Machine-learning estimates, not calculations

P6/mmm AlB2(10-11) deposited on P2_1/c SrBiO3(10-1) / surrogate r2SCAN+rVV10 (remark: this method failed a lab check: work of separation) / separation work: 3.61 J m⁻²
Pm-3m YB6(111) deposited on Pm-3m ScAl3(111) / surrogate r2SCAN+rVV10 / separation work: 3 J m⁻²
Pm-3m ThTe(110) deposited on P-3m1 MgCl2(0001) / surrogate r2SCAN+rVV10 (remark: this method failed a lab check: work of separation) / separation work: 0.32 J m⁻²
R-3c Zr3O(10-11) deposited on Pm-3m NdCd(110) / surrogate r2SCAN+rVV10 / separation work: 2.45 J m⁻²
R-3c Ni3C(10-14) deposited on Pm-3m ZrRu(100) / surrogate r2SCAN+rVV10 / separation work: 4.9 J m⁻²
Fm-3m ThN(100) deposited on Pnma SrZrO3(010) / surrogate r2SCAN+rVV10 (remark: this method failed a lab check: work of separation) / separation work: 1.55 J m⁻²
P6/mmm NbAu2(10-10) deposited on P-3m1 BaMg2Sb2(10-11) / surrogate r2SCAN+rVV10 (remark: this method failed a lab check: work of separation) / separation work: 1.95 J m⁻²
P3_121 Te(10-10) deposited on R-3m Ba2NF(10-14) / surrogate r2SCAN+rVV10 / separation work: 0.92 J m⁻²